Calculated results with some random noise added

We ran approximate r2SCAN on interstitially diffusing Na with charge +1 in HfSiO4 (zircon-type) and found that its migration barrier (along [0 0 1]) is 0.12 eV.
When Mn_i^0 in bulk 2H-WS2 (unpaired electrons: 3) is calculated with approximate r2SCAN (remark: In r2SCAN, at the highest saddle, 1.0 electrons are in levels that lie above the host's conduction edge or under 0.15 eV below it, so they may be the host's, and the defect may not hold this charge there), the diffusion barrier (within the (0 0 1) plane) is 0.66 eV.
We ran approximate HSE06 on Si hopping via vacancies in YOF (R-3m) (rhombohedral, on Y's site, paired with a vacancy of Y, charge -2) and found that its migration enthalpy (within the (0 0 1) plane) is 2.39 eV.
When B-site La with an adjacent B vacancy in charge state -3 in BN (F-43m) (zinc-blende) is calculated with approximate r2SCAN, the migration barrier (in all three dimensions) is 5.08 eV.